Values estimated by a neural network for known or invented materials:

When orthorhombic La₂Cu₃Ni₃Ag₆ [#58] is calculated with ML-DFT (r2SCAN), the plasma frequency is 3.4 eV. We ran ML-r2SCAN with HSE06 band edges on a Cu dopant on a Ga site (CuGa) in orthorhombic MgGaF₅ [#20] (remark: further charges may be stable) and found that its transition level above valence band (+1/0) is 1.4 eV. When amorphous Ta₀.₅Zr₀.₃₂Hf₀.₁₈O₂.₂₅ is calculated with ML-r2SCAN+rVV10 (remark: a learned potential made the glass), the Young's modulus is 114 GPa. When a neutral Na-site vacancy (VNa) in monoclinic Na₂CuF₆ [#14] (sodium-rich environment) is calculated with ML-DFT (r2SCAN), the formation energy is 6.6 eV. We ran ML-DFT (r2SCAN) on a (111)-oriented surface of monoclinic Y₄Sn₂Ge [#12] and found that its surface energy is 1.0 J/m2. When a (110)-oriented surface of orthorhombic YMg₄Ta₃ [#28] is calculated with ML-DFT (r2SCAN), the surface energy is 1.2 J/m2. We ran ML-r2SCAN+rVV10 on amorphous Nb72Si28 oxide (remark: a learned potential made the glass) and found that its Young's modulus is 61 GPa. When O vacancy in BaNd2B4O10 [P21/c] (in the growth that favours it most) is calculated with ML-r2SCAN with HSE06 band edges (remark: further charges may be stable), the formation energy with Fermi level in mid gap is 0.9 eV. We ran ML-r2SCAN+rVV10 with HSE06 band edges on Cu₃Au(111) on top of Na₂O(111) and found that its electron barrier is 2.6 eV. When monoclinic SrGa₄HgSe₄ [#12] is calculated with ML-QSGW, the predicted band gap is 2.1 eV. When cubic Zr₄Pd₄Sn₃Sb [#215] is calculated with ML-DFT (r2SCAN), the formation energy is -0.8 eV/atom. When In on Sn's site in Nb2NiPtSn2 [I-42d] (in the growth that favours it most) is calculated with ML-r2SCAN with HSE06 band edges (remark: further charges may be stable), the formation energy with Fermi level in mid gap is 0.6 eV. When amorphous Se₀.₃₄Te₀.₂₈As₀.₂Ge₀.₁₈ is calculated with ML-r2SCAN+rVV10 (remark: a learned potential made the glass), the formation energy is 0.0 eV/atom. We ran ML-HSE06 + spin-orbit coupling on the Al₀.₉₃₇₅Ga₀.₀₆₂₅As/AlAs₀.₆₂₅P₀.₂₅Sb₀.₁₂₅ heterojunction, strained to GaAs (001) (remark: this method failed a lab check) and found that its hole barrier from the first layer into the second is -0.2 eV. We ran ML-DFT (r2SCAN) on a (01-12)-oriented surface of rhombohedral PdRuF₆ [#148] (from the bulk band edges) and found that its ionization energy is 7.2 eV. We ran ML-DFT (r2SCAN) on hexagonal MnAu₆Al₂ [#189] and found that its plasma frequency is 5.3 eV.